Surrogate-model predictions

1. Fm-3m HoS (100)/P4/mmm NbRu (111): ML-r²SCAN+rVV10 work of separation 2.64 J m-2
2. I4/mmm Y2BiO2 (001)/Fm-3m LiF (100): ML-r²SCAN+rVV10 (remark: this method failed a lab check: work of separation) work of separation 0.84 J m-2
3. Cmce Ba2PdF6(100) on F-43m LiAlSi(110): ML-r²SCAN+rVV10 work of separation 1.49 J m-2
4. P42/mnm SnO2(110) on I4/mmm Ca4Bi2O(001): ML-r²SCAN+rVV10 work of separation 1.27 J m-2
5. P6_3/mmc CuS (0001)/R3m MoS2 (0001): ML-r²SCAN+rVV10 (remark: this method failed a lab check: work of separation) work of separation 0.71 J m-2
6. Fm-3m Cu (100)/Fm-3m RbCl (100): ML-r²SCAN+rVV10 (remark: this method failed a lab check: work of separation) work of separation 0.36 J m-2
7. Pm-3m LuPd (100)/P2/c ZnWO4 (111): ML-r²SCAN+rVV10 (remark: this method failed a lab check: work of separation) work of separation 2.94 J m-2
8. C2/m Ni3Sn4 (001)/Fm-3m NaBr (110): ML-r²SCAN+rVV10 (remark: this method failed a lab check: work of separation) work of separation 0.45 J m-2
9. Pm-3m LaZn(110) on Im-3m K(110): ML-r²SCAN+rVV10 work of separation 0.54 J m-2
10. Sn (100)/calcite-type CaCO3 (10−14) interface: ML-r²SCAN+rVV10 (remark: this method failed a lab check: a work of adhesion's change between two substrates) work of separation 0.35 J m-2
11. Pm-3m NbIr3 (110)/P-3m1 MgBr2 (0001): ML-r²SCAN+rVV10 (remark: this method failed a lab check: work of separation) work of separation 0.55 J m-2
12. P6_3/mmc AuSn (10-10)/C2/m Nb6C5 (11-1): ML-r²SCAN+rVV10 work of separation 2.42 J m-2
13. P4/mmm TaRu(101) on Fm-3m PtIn2(111): ML-r²SCAN+rVV10 work of separation 2.58 J m-2
14. Cmc2_1 MoP2 (010)/Pm-3m ZrRu (100): ML-r²SCAN+rVV10 work of separation 3.96 J m-2
15. Nb(110) on LiYF4(112) (scheelite structure): ML-r²SCAN+rVV10 (remark: this method failed a lab check: a work of adhesion's change between two substrates) work of separation 0.76 J m-2
16. P6_3mc Ru7B3 (0001)/Im-3m Mo (111): ML-r²SCAN+rVV10 work of separation 5.66 J m-2
17. P6_3/mmc Pt2Si3 (0001)/P6_3/mcm Hf5Si3 (0001): ML-r²SCAN+rVV10 work of separation 3.66 J m-2
18. P6_3/mmc Os (10-10)/Fm-3m ThN (100): ML-r²SCAN+rVV10 work of separation 3.44 J m-2
19. I4/mmm TaNi2(112) on P-3m1 TiTe2(0001): ML-r²SCAN+rVV10 work of separation 1.73 J m-2
20. Fm-3m Yb (100)/Fm-3m Be2C (111): ML-r²SCAN+rVV10 (remark: this method failed a lab check: work of separation) work of separation 0.89 J m-2
21. I4/mmm SrGa4 (101)/Pm-3m LaMg (100): ML-r²SCAN+rVV10 work of separation 2.61 J m-2
22. Pm-3n V3Sn (100)/P-43m Cu3NbS4 (100): ML-r²SCAN+rVV10 (remark: this method failed a lab check: work of separation) work of separation 1.75 J m-2
23. Pnma Fe3C(110) on P63/mmc Ti2AlC(0001): ML-r²SCAN+rVV10 work of separation 4.36 J m-2
24. Pm-3m Ni3Ge (111)/Fm-3m SrCl2 (111): ML-r²SCAN+rVV10 (remark: this method failed a lab check: work of separation) work of separation 0.55 J m-2